Surrogate-model predictions

{"compound": "fcc Cu", "space_group": "Fm3̄m, No. 225", "system": "diffusion of Cu-site P via Cu vacancies", "method": "ML-estimated r2SCAN meta-GGA", "migration barrier [eV]": 0.9}
{"compound": "zinc-blende GaSb", "space_group": "F4̄3m, No. 216", "system": "diffusion of interstitial Sc, 1+ charge state", "method": "ML-estimated r2SCAN meta-GGA", "migration barrier [eV]": 1.21}
{"compound": "zinc-blende SeZn", "space_group": "F4̄3m, No. 216", "system": "diffusion of Zn-site Fe via Zn vacancies, 1- charge state", "method": "surrogate r2SCAN meta-GGA", "migration barrier [eV]": 1.36}
{"compound": "wurtzite AlN", "space_group": "P6₃mc, No. 186", "system": "diffusion of interstitial Cd, neutral charge state", "method": "ML-predicted r2SCAN meta-GGA", "migration barrier [eV]": 0.85}
{"compound": "ordered zinc-blende GeSi", "space_group": "F4̄3m, No. 216", "system": "diffusion of interstitial Co, 3+ charge state", "method": "surrogate HSE06 hybrid DFT", "migration barrier [eV]": 1.06}
{"compound": "4H-CSi", "space_group": "P6₃mc, No. 186", "system": "diffusion of interstitial Mn, 3+ charge state", "method": "surrogate r2SCAN meta-GGA", "migration barrier [eV]": 2.96}
{"compound": "rutile O₂Ti", "space_group": "P4₂/mnm, No. 136", "system": "diffusion of Ti-site Mo via Ti vacancies, 2- charge state", "method": "estimated r2SCAN meta-GGA", "migration barrier [eV]": 2.27}
{"compound": "TiN", "space_group": "Fm-3m", "system": "Bi migration by the vacancy mechanism, rock-salt, on Ti's site, paired with a vacancy of Ti", "method": "ML-r2SCAN meta-GGA", "migration barrier [eV]": 4.11}
{"compound": "zircon-type O₄SiZr", "space_group": "I4₁/amd, No. 141", "system": "diffusion of interstitial Fe, 2+ charge state", "method": "ML-r2SCAN meta-GGA", "migration barrier [eV]": 0.55}
{"compound": "wurtzite GaN", "space_group": "P6₃mc, No. 186", "system": "diffusion of interstitial As, 1+ charge state", "method": "estimated r2SCAN meta-GGA", "migration barrier [eV]": 1.08}
{"compound": "bulk 2H-Se₂W", "space_group": "P6₃/mmc, No. 194", "system": "diffusion of interstitial Pt, 2+ charge state", "method": "estimated r2SCAN meta-GGA", "migration barrier [eV]": 1.21}
{"compound": "polar orthorhombic HfO₂", "space_group": "Pca2₁, No. 29", "system": "diffusion of interstitial N, 1+ charge state", "method": "ML-r2SCAN meta-GGA", "migration barrier [eV]": 1.28}
{"compound": "zinc-blende InP", "space_group": "F4̄3m, No. 216", "system": "diffusion of interstitial Be, neutral charge state", "method": "estimated r2SCAN meta-GGA", "migration barrier [eV]": 1}
{"compound": "rock-salt CTi", "space_group": "Fm3̄m, No. 225", "system": "diffusion of C-site Pd via C vacancies", "method": "ML-r2SCAN meta-GGA", "migration barrier [eV]": 4.41}
{"compound": "ordered crystalline GaInO₄Zn", "space_group": "P2/m, No. 10", "system": "diffusion of interstitial I, 1- charge state", "method": "estimated r2SCAN meta-GGA", "migration barrier [eV]": 0.93}
{"compound": "garnet Al₅O₁₂Y₃", "space_group": "Ia3̄d, No. 230", "system": "diffusion of interstitial Bi, 5+ charge state", "method": "surrogate r2SCAN meta-GGA", "migration barrier [eV]": 2.05}
{"compound": "bixbyite O₃Sc₂", "space_group": "Ia3̄, No. 206", "system": "diffusion of interstitial Mn, 2+ charge state", "method": "ML-estimated r2SCAN meta-GGA", "migration barrier [eV]": 0.96}
{"compound": "CdTe", "space_group": "F-43m", "system": "Nb migration by the interstitial mechanism, zinc-blende, charge 0", "method": "surrogate r2SCAN meta-GGA", "migration barrier [eV]": 0.88}
{"compound": "rutile GeO₂", "space_group": "P4₂/mnm, No. 136", "system": "diffusion of interstitial Sb, 1- charge state", "method": "surrogate r2SCAN meta-GGA", "migration barrier [eV]": 0.98}
{"compound": "ZrN", "space_group": "Fm-3m", "system": "H migration by the vacancy mechanism, rock-salt, on Zr's site, paired with a vacancy of Zr", "method": "ML-estimated r2SCAN meta-GGA", "migration barrier [eV]": 1.96}
{"compound": "hexagonal La₂O₃", "space_group": "P3̄m1, No. 164", "system": "diffusion of interstitial Co, 2+ charge state", "method": "ML-estimated HSE06 hybrid DFT", "migration barrier [eV]": 0.9}
{"compound": "diamond-cubic C", "space_group": "Fd3̄m, No. 227", "system": "diffusion of interstitial Ti, 1+ charge state", "method": "ML-predicted r2SCAN meta-GGA", "migration barrier [eV]": 1.87}
{"compound": "bixbyite O₃Y₂", "space_group": "Ia3̄, No. 206", "system": "diffusion of O-site P via O vacancies, 1+ charge state", "method": "surrogate r2SCAN meta-GGA", "migration barrier [eV]": 1.78}
{"compound": "β-Ga₂O₃", "space_group": "C2/m, No. 12", "system": "diffusion of interstitial Se, 2+ charge state", "method": "ML-predicted r2SCAN meta-GGA", "migration barrier [eV]": 0.66}
{"compound": "β-N₄Si₃", "space_group": "P6₃/m, No. 176", "system": "diffusion of N-site Se via N vacancies, 2+ charge state", "method": "ML-estimated r2SCAN meta-GGA", "migration barrier [eV]": 4.97}
{"compound": "zinc-blende TeZn", "space_group": "F4̄3m, No. 216", "system": "diffusion of interstitial Ta, 5+ charge state", "method": "ML-estimated r2SCAN meta-GGA", "migration barrier [eV]": 1.98}
{"compound": "monoclinic O₂Zr", "space_group": "P2₁/c, No. 14", "system": "diffusion of interstitial Zn, neutral charge state", "method": "estimated HSE06 hybrid DFT", "migration barrier [eV]": 2.17}
{"compound": "Ge", "space_group": "Fd-3m", "system": "Cd migration by the vacancy mechanism, diamond-cubic, on Ge's site, paired with a vacancy of Ge, charge 0", "method": "surrogate r2SCAN meta-GGA", "migration barrier [eV]": 1.16}
{"compound": "rutile O₂Sn", "space_group": "P4₂/mnm, No. 136", "system": "diffusion of interstitial Co, 1+ charge state", "method": "ML-predicted r2SCAN meta-GGA", "migration barrier [eV]": 0.57}
{"compound": "rock-salt MgO", "space_group": "Fm3̄m, No. 225", "system": "diffusion of Mg-site Sb via Mg vacancies, 1+ charge state", "method": "ML-predicted HSE06 hybrid DFT", "migration barrier [eV]": 3.37}
{"compound": "zinc-blende SZn", "space_group": "F4̄3m, No. 216", "system": "diffusion of interstitial Ti, 2+ charge state", "method": "ML-predicted HSE06 hybrid DFT", "migration barrier [eV]": 1.3}
{"compound": "zinc-blende BN", "space_group": "F4̄3m, No. 216", "system": "diffusion of interstitial Pd, 1+ charge state", "method": "ML-r2SCAN meta-GGA", "migration barrier [eV]": 0.97}